Estimated by a model fitted to DFT

| formula | functional | W_sep [J m⁻²] |
|---|---|---|
| IrGe(011)/PdSi(011) junction | ML-r2SCAN+rVV10 | 3.55 |